CaEuS2 [P4/nmm]
functional: ML-HSE06 hybrid DFT
estimated energy band gap: 1.33 eV

SnIn$_{2}$S$_{4}$ [#12]
functional: ML-HSE06 hybrid DFT
estimated energy band gap: 0.77 eV

AuY$_{2}$RbO$_{5}$ [#127]
functional: ML-HSE06 hybrid DFT
estimated energy band gap: 3.62 eV

CdInO(BO3) [Pnma]
functional: ML-HSE06 hybrid DFT
estimated energy band gap: 3.49 eV

Co$_{32}$Bi$_{15}$PO$_{72}$ [#143]
functional: ML-HSE06 hybrid DFT
estimated energy band gap: 2.58 eV

CaO2 [Pnnm]
functional: ML-GW (G0W0 from r2SCAN)
estimated energy band gap: 6.66 eV

Sc$_{2}$Sr$_{2}$BaO$_{6}$ [#139]
functional: ML-HSE06 hybrid DFT
estimated energy band gap: 3.93 eV

Sc$_{2}$Ge$_{3}$N$_{6}$ [#73]
functional: ML-DD-RSH-CAM
estimated energy band gap: 3.47 eV

MgSiTeO$_{5}$ [#19]
functional: ML-HSE06 hybrid DFT
estimated energy band gap: 5.31 eV

PtPd$_{2}$La$_{3}$ [#65]
functional: ML-HSE06 hybrid DFT
estimated energy band gap: 0.00 eV

Ta$_{6}$CrW$_{18}$Se$_{5}$O$_{18}$ [#4]
functional: ML-HSE06 hybrid DFT
estimated energy band gap: 0.47 eV

CsTaAs2 [I-42d]
functional: ML-DD-r2SCANH with spin-orbit coupling
estimated energy band gap: 1.18 eV